Neural-network predictions for real and hypothetical materials (not first-principles results)

- amorphous zirconium tantalum titanium oxide (Zr0.55Ta0.23Ti0.22O2.115): ML-r²SCAN+rVV10 (remark: a learned potential made the glass) Young's modulus 124 GPa
- amorphous Ni68Co17P15: ML-r²SCAN (remark: a learned potential made the glass; the modulus is about 15% above a fully relaxed glass's) Young's modulus 125 GPa
- amorphous Ni53Zn47 oxide: ML-r²SCAN+rVV10 (remark: a learned potential made the glass) Young's modulus 93 GPa
- amorphous Ge-Sb-In (37 at.% Sb and 12 at.% In, balance Ge): ML-r²SCAN+rVV10 (remark: a learned potential made the glass) Young's modulus 52 GPa
- amorphous tin silicon indium oxide (Sn0.66Si0.23In0.11O1.945): ML-r²SCAN+rVV10 (remark: a learned potential made the glass) Young's modulus 105 GPa
- amorphous S15In80Te5: ML-r²SCAN+rVV10 (remark: a learned potential made the glass) Young's modulus 39 GPa
- amorphous C31Zr28H17B24 at 1.778 g/cm³: ML-r²SCAN+rVV10 (remark: a learned potential made the glass) Young's modulus 136 GPa
- amorphous La-doped Y2O3 (20 cation % La): ML-r²SCAN+rVV10 (remark: a learned potential made the glass) Young's modulus 101 GPa
- amorphous hafnium niobium magnesium titanium oxide (Hf0.56Nb0.32Mg0.06Ti0.06O2.1): ML-r²SCAN+rVV10 (remark: a learned potential made the glass) Young's modulus 120 GPa
- amorphous TiHfON (21 at.% Ti, 12.9 at.% Hf, 62.8 at.% O and 3.3 at.% N): ML-r²SCAN+rVV10 (remark: a learned potential made the glass) Young's modulus 138 GPa
- amorphous In61Ca22Ba11Al6 oxide: ML-r²SCAN+rVV10 (remark: a learned potential made the glass) Young's modulus 85 GPa
- amorphous Si-Co-P (40 at.% Co and 13 at.% P, balance Si): ML-r²SCAN (remark: a learned potential made the glass; the modulus is about 15% above a fully relaxed glass's) Young's modulus 170 GPa
- amorphous phosphorus yttrium oxide (P0.83Y0.17O2.33): ML-r²SCAN+rVV10 (remark: a learned potential made the glass) Young's modulus 56 GPa
- amorphous YSiAlON (19.3 at.% Y, 16.2 at.% Si, 3.1 at.% Al, 52.2 at.% O and 9.2 at.% N): ML-r²SCAN+rVV10 (remark: a learned potential made the glass) Young's modulus 109 GPa
- amorphous Hf-Sb (24 at.% Sb, balance Hf): ML-r²SCAN+rVV10 (remark: a learned potential made the glass) Young's modulus 101 GPa
- amorphous Al74Si19Ti7 oxide: ML-r²SCAN+rVV10 (remark: a learned potential made the glass) Young's modulus 135 GPa